Au2 Si2 Y1 (space group I4/mmm) by ML-r2SCAN → phonon-limited resistivity at 300 K 17 μΩ cm
Cd1 In1 V2 (space group P4mm) by ML-r2SCAN → phonon-limited resistivity at 300 K 30 μΩ cm
Y2Ir2O7 (space group Fd-3m) by ML-r2SCAN → phonon-limited resistivity at 300 K 61 μΩ cm
Au7 Pd3 (space group Im-3m) by ML-r2SCAN → phonon-limited resistivity at 300 K 3.9 μΩ cm